Machine-learning estimates, not calculations

P6$_{2}$22 NbSi$_{2}$ (10$\bar{1}$0) deposited on Cmcm NiB (111)
functional: ML-predicted r2SCAN+rVV10
work of interfacial separation: 3.3 J m⁻²

R$\bar{3}$m Sb (0001) deposited on P6$_{3}$/mmc Hf (0001)
functional: ML-predicted r2SCAN+rVV10
work of interfacial separation: 1.9 J m⁻²

Immm LiC (011) deposited on R$\bar{3}$m CuRhO$_{2}$ (11$\bar{2}$0)
functional: ML-predicted r2SCAN+rVV10
work of interfacial separation: 2 J m⁻²

I4mm Pb$_{2}$ZrTiO$_{6}$ (110) [perovskite (100)] deposited on Fd$\bar{3}$m C (100)
functional: ML-predicted r2SCAN+rVV10
work of interfacial separation: 2.4 J m⁻²

Pm$\bar{3}$m HfRu (100) deposited on I4$_{1}$/amd HfSiO$_{4}$ (110)
functional: ML-predicted r2SCAN+rVV10
remark: this method failed a lab check: work of separation
work of interfacial separation: 2.1 J m⁻²

P6$_{3}$/m Nb$_{3}$Se$_{4}$ (10$\bar{1}$0) deposited on Pm$\bar{3}$m NiAl (110)
functional: ML-predicted r2SCAN+rVV10
work of interfacial separation: 1.4 J m⁻²

Fm$\bar{3}$m ScS (100) deposited on Pbcn FeAl$_{3}$Si$_{2}$ (001)
functional: ML-predicted r2SCAN+rVV10
work of interfacial separation: 1.4 J m⁻²

Pm$\bar{3}$m YZn (110) deposited on P$\bar{3}$m1 La$_{2}$O$_{3}$ (01$\bar{1}$1)
functional: ML-predicted r2SCAN+rVV10
remark: this method failed a lab check: work of separation
work of interfacial separation: 1.2 J m⁻²

Cmcm Pd$_{3}$S (001) deposited on P6$_{3}$mc CdSe (11$\bar{2}$0)
functional: ML-predicted r2SCAN+rVV10
remark: this method failed a lab check: work of separation
work of interfacial separation: 1.2 J m⁻²

Pm$\bar{3}$m TiRu (111) deposited on Pm$\bar{3}$m LaCd (111)
functional: ML-predicted r2SCAN+rVV10
work of interfacial separation: 3.3 J m⁻²

I4/mcm Mo$_{5}$Si$_{3}$ (110) deposited on Immm Ti$_{3}$B$_{4}$ (001)
functional: ML-predicted r2SCAN+rVV10
work of interfacial separation: 3.5 J m⁻²

I4/mmm NbPd$_{3}$ (001) deposited on I4/mcm AgAuF$_{4}$ (100)
functional: ML-predicted r2SCAN+rVV10
remark: this method failed a lab check: work of separation
work of interfacial separation: 4 J m⁻²

P6$_{3}$/mmc Be (10$\bar{1}$1) deposited on P4/mmm TiAl (110)
functional: ML-predicted r2SCAN+rVV10
work of interfacial separation: 3.1 J m⁻²

P$\bar{6}$m2 NbN (10$\bar{1}$0) deposited on Pnma Cs$_{2}$S (101)
functional: ML-predicted r2SCAN+rVV10
remark: this method failed a lab check: work of separation
work of interfacial separation: 0.6 J m⁻²

P6/mmm TaB2(10-12) on I4/mmm Y2BiO2(103)
functional: ML-predicted r2SCAN+rVV10
work of interfacial separation: 1.9 J m⁻²

I41/a CaMoO4(001) on I-4 ZnGa2S4(100)
functional: ML-predicted r2SCAN+rVV10
work of interfacial separation: 0.3 J m⁻²

Pm$\bar{3}$n Mo$_{3}$Si (100) deposited on P6/mmm HfB$_{2}$ (11$\bar{2}$0)
functional: ML-predicted r2SCAN+rVV10
work of interfacial separation: 5 J m⁻²

P$\bar{6}$m2 LiPd (10$\bar{1}$0) deposited on P$\bar{3}$m1 CaCd$_{2}$P$_{2}$ (10$\bar{1}$1)
functional: ML-predicted r2SCAN+rVV10
remark: this method failed a lab check: work of separation
work of interfacial separation: 1.9 J m⁻²

interface between Ca (001) and Sr-terminated SrMoO$_{3}$ (001)
functional: ML-predicted r2SCAN+rVV10
remark: this method has passed no lab check, and failed one on pairs that react
work of separation (WoS): 0.8 J m⁻²

orthorhombic LaCrO3 (100) on an orthorhombic Bi2GeO5 (100) substrate
functional: ML-predicted r2SCAN+rVV10
work of interfacial separation: 2.2 J m⁻²

P63/mmc Ru(10-10) on I4/mmm Ba2ZnN2(001)
functional: ML-predicted r2SCAN+rVV10
remark: this method failed a lab check: work of separation
work of interfacial separation: 2.7 J m⁻²

Fm$\bar{3}$m VH$_{2}$ (111) deposited on P2$_{1}$ HfZrO$_{4}$ (102) [ferroelectric hafnia (210)]
functional: ML-predicted r2SCAN+rVV10
remark: this method failed a lab check: work of separation
work of interfacial separation: 1.1 J m⁻²

Pnma NiSi(111) on P63/mmc Lu(10-10)
functional: ML-predicted r2SCAN+rVV10
work of interfacial separation: 4.1 J m⁻²

Pn$\bar{3}$m Ag$_{2}$O (110) deposited on P$\bar{4}$3m Cu$_{3}$TaS$_{4}$ (110)
functional: ML-predicted r2SCAN+rVV10
work of interfacial separation: 1.3 J m⁻²